Within ML-HSE06, monoclinic CdF5Ir in #15 is found to have an estimated VBM–CBM gap of 2.8 eV.
orthorhombic Ga4O13Sr2 in #65 was studied in ML-r2SCANh, where its electronic contribution to the dielectric constant equals 3.1.
Within ML-RPBE, the (110) surface of Sc2CoHg in Fm-3m is found to have an E_ads of OH (RPBE) of -1.9 eV.
Al0.5Si0.5N1.17/SiGe was studied in ML-r2SCAN with hybrid band edges (remark: a learned potential made the glass; this method failed a lab check), where its CBO (insulator minus the semiconductor) equals 1.6 eV.
Within ML-r2SCAN, hexagonal S6Sb2Ta3 in #193 is found to have a plasma frequency of 2.6 eV.
Within ML-r2SCAN, tetragonal Ge2In4Rh6Y3(301) surface in #127 is found to have a vacuum work function of 4.0 eV.
Within ML-r2SCAN with HSE06 band edges, a Nd-for-Cd substitution in tetragonal CdP4Si2Zn in #82 (remark: further charges may be stable; 4f levels left out) is found to have a transition level ε(+/0) measured from the VBM of 1.9 eV.
Within ML-r2SCAN, monoclinic F3NpO4SnSr in #5 is found to have a modulus of rigidity of 37 GPa.
monoclinic CeCl3I in #12 was studied in ML-r2SCAN+rVV10, where its average electron effective mass equals 33 m_0.
rhombohedral MgO6SiTe(11-20) surface in #167 was studied in ML-r2SCAN+rVV10, where its ionisation energy equals 7.7 eV.
Within ML-r2SCAN+rVV10, melt-quenched amorphous Ge53Te40S7 (remark: a learned potential made the glass) is found to have an energy of formation from the elements of 0.1 eV atom⁻¹.
Within ML-r2SCAN, WMoSe3S in P3m1 is found to have a bulk elastic modulus of 43 GPa.
Within ML-r2SCAN, paired Co-on-Sn and Sn-on-Co antisites in cubic CoSn2 in #225 (charge: 0) is found to have a swap energy ΔE_swap for two nearby atoms of 2.6 eV.
Within ML-r2SCAN+rVV10, orthorhombic NO7TiV in #44 is found to have an estimated VBM–CBM gap of 2.1 eV.
P63/mmc Pt2B(0001) on Ima2 Sr2In2O5(100) was studied in ML-r2SCAN+rVV10 with HSE06 band edges (remark: this method failed a lab check), where its n-type Schottky barrier height equals 1.3 eV.
The (01-14) surface of Sr3MgTe4 in P3 was studied in ML-r2SCAN, where its ionisation energy equals 4.8 eV.
Within ML-r2SCAN+rVV10, the neutral S vacancy in monoclinic BiHfS2 in #15 (under sulfur-rich conditions) is found to have an E_form of 3.3 eV.
Within ML-HSE06, rhombohedral H3La(10-11) surface in #148 (from the bulk band edges) is found to have an ionisation energy of 4.6 eV.
Within ML-r2SCAN, monoclinic Al3In7N14Si3(112) surface in #8 is found to have an ionisation energy of 5.2 eV.
The neutral Mg vacancy in tetragonal Cd3La2Mg4Sn in #115 (under magnesium-rich conditions) was studied in ML-r2SCAN, where its E_form equals 0.9 eV.
tetragonal As6Au3Ga2Mg8Rh3Ru3 in #99 was studied in ML-r2SCAN, where its plasma frequency equals 3.5 eV.
Within ML-r2SCAN, a-Nb83Zr9Ti8 (remark: a learned potential made the glass; the modulus is about 15% above a fully relaxed glass's) is found to have a modulus of elasticity of 88 GPa.
Within ML-r2SCAN, Ba3Sn2O7 in Pa-3 (temperature: 300) is found to have an average lattice thermal conductivity κ_L at 300 K without isotope scattering (Boltzmann transport equation, r2SCAN) of 3.0 W/m-K.
A N-for-O substitution in tetragonal Ag2La2O2SeTe in #99 was studied in ML-r2SCAN with HSE06 band edges (remark: further charges may be stable), where its transition level ε(+/0) measured from the VBM equals 0.0 eV.
Within ML-r2SCAN+rVV10, the (11-26) surface of ZnBi4As4Se in R3m is found to have an ionisation energy of 4.6 eV.
Within ML-r2SCAN+rVV10, amorphous Si51La30Co19 oxide (remark: a learned potential made the glass) is found to have an energy of formation from the elements of -3.1 eV atom⁻¹.
Within ML-r2SCAN, tetragonal Gd2InRu2 in #127 is found to have a plasma frequency of 3.1 eV.
Within ML-DD-RSH-CAM, a Cl-for-O substitution in hexagonal BBaFO3Zn in #174 (remark: further charges may be stable) is found to have a transition level ε(+/0) measured from the VBM of 6.5 eV.
BaSrPd3 in P3m1 was studied in ML-r2SCAN+rVV10, where its E_form equals -0.5 eV atom⁻¹.
Within ML-HSE06, monoclinic Li3O4Ta(201) surface in #13 (from the bulk band edges) is found to have an ionisation energy of 7.8 eV.
Within ML-r2SCAN+rVV10, monoclinic CdS2(100) surface in #14 is found to have an ionisation energy of 5.4 eV.
Within ML-r2SCAN+rVV10 with HSE06 band edges, P6/mmm TaB2(10-12) on Fm-3m NaCl(100), fit 2 (remark: this method failed a lab check) is found to have an n-type Schottky barrier height of 1.8 eV.